# Values estimated by a neural network for real and hypothetical materials (not calculations)

Formula & Symmetry & Theory & Solar energy absorption of an opaque layer [%] \\
\hline
Pd$_4$In$_3$Mg$_2$ & C2/m & ML-r²SCAN+rVV10 & 31.4 \\
Sn$_3$Pt$_2$Ca$_3$ & P$\bar{6}$2m & ML-r²SCAN & 35.6 \\
In$_2$Zn$_9$Si & P4/mmm & ML-r²SCAN & 12.0 \\
Al$_3$CuHf$_3$Si$_2$ & P$\bar{6}$2m & ML-r²SCAN & 43.4 \\
RuZn$_7$Sr$_4$ & C2/m & ML-r²SCAN & 37.8 \\
Ba2Ca2Cu & I4/mmm & ML-r²SCAN & 37.5 \\
Sn$_2$Rh$_2$Sr & P2/m & ML-r²SCAN & 41.8 \\
Ba$_3$Ge$_3$Si & C2/m & ML-r²SCAN & 55.5 \\